ML estimates for materials that may not exist (not first-principles results):

Calculations on Pt(111) on Al2SiO5(001) (andalusite structure) with ML-r2SCAN+rVV10 with HSE06 band edges yield an n-type SBH of 4.4 eV.
Calculations on the (013) surface of PbHf3O8 (space group Immm) with ML-r2SCAN+rVV10 yield a specific surface energy of 1.5 J/m^2.
Calculations on ThLa3O6I (space group No. 8) with ML-r²SCAN yield a m_e* of 1.3 mₑ.
Calculations on a neutral missing O atom in Pb3Ir4CdCe6O16 (space group No. 187) (in the oxygen-rich limit) with ML-r2SCAN+U yield a formation energy E_f of 3.9 eV.
With ML-r2SCAN with HSE06 band edges, we obtain for F vacancy in CaZr2F10 (space group C2/c) (remark: further charges may be stable) a charge-state transition level (-/0) referenced to the VBM of 7.9 eV.
Calculations on melt-quenched amorphous Sb-S-As-Ge (24 at.% S, 19 at.% As and 8 at.% Ge, balance Sb) with an ML model of a learned potential yield a ρ of 5.1 g/cm³.
Calculations on Al4Au3RhLa2 (space group No. 65) with ML-r²SCAN yield a bare plasma frequency ω_pl of 4.0 eV.
With ML-r2SCAN with HSE06 band edges, we obtain for TaSi2 on AlGaN2(0001) (remark: this method failed a lab check) an n-type SBH of 1.6 eV.
Calculations on NbKSi2O7 (space group No. 100) with ML-r²SCAN yield a low-frequency dielectric constant of 9.
Calculations on InYAg2S4 (space group No. 82) (calculated at 300 K) with ML-r²SCAN yield a κ_L (isotopically pure) of 0.6 W m⁻¹ K⁻¹.
Calculations on HfBi2GeTe6 (space group No. 164) with ML-r2SCAN+rVV10 yield an E_f of -0.4 eV/atom.
With ML-r²SCAN, we obtain for a neutral Cu vacancy in Cu2HgSiTe2S2 (space group C2) (Cu-rich) a formation energy E_f of 0.2 eV.
Calculations on ZrRu2 on ZnSe(001) with ML-r2SCAN with HSE06 band edges (remark: this method failed a lab check) yield an n-type SBH of 1.1 eV.
Calculations on Al2Ir3Ca (space group No. 123) with ML-r²SCAN yield a shear modulus of 92 GPa.
Calculations on ScIr on InAlAs2(110) with ML-r2SCAN with HSE06 band edges (remark: this method failed a lab check) yield an n-type SBH of 0.4 eV.
Calculations on amorphous Sb20Si12Se35Te33 with ML-r2SCAN with HSE06's shift (remark: a learned potential made the glass; this method failed a lab check) yield a predicted band gap energy by the Tauc method of 1.1 eV.
Calculations on BaInTe (space group No. 156) with ML-rev-vdW-DF2 yield a predicted bandgap energy of 0.0 eV.
Calculations on SnSrAs2 (space group No. 15) with ML-r²SCAN yield a κ_L (avg., isotopically pure, 300 K, r2SCAN-BTE) of 1.1 W m⁻¹ K⁻¹.
Calculations on hexagonal CdS(10-10) with a SrMg2Bi2(0001) overlayer with ML-r2SCAN+rVV10 (remark: this method failed a lab check) yield a work of separation of 0.8 J/m^2.
Calculations on melt-quenched amorphous silicon lanthanum zinc oxide (Si0.71La0.19Zn0.1O1.805) with ML-r2SCAN+rVV10 (remark: a learned potential made the glass) yield a ρ of 3.4 g/cm³.
With ML-r²SCAN, we obtain for the VCa3N3(001) surface (space group No. 63) (from the bulk band edges) an ionization potential of 3.4 eV.
With an ML model of a dielectric-dependent hybrid+SOC, we obtain for the SrSnO3–LaAl0.25Sc0.75O3 heterointerface grown on Ba0.5Pb0.5Hf0.5Ti0.5O3(001) (remark: this method failed a lab check) a conduction-band edge of LaAl0.25Sc0.75O3 above that of SrSnO3 of 2.6 eV.
With ML-r2SCAN+rVV10, we obtain for bilayer GeSb2Te4 (remark: this method failed a lab check) a work of separation of 0.33 J/m^2.
With ML-r2SCAN+rVV10 with HSE06 band edges, we obtain for RuAl(110) deposited on corundum-type Ga2O3(0001) an n-type SBH of 1.3 eV.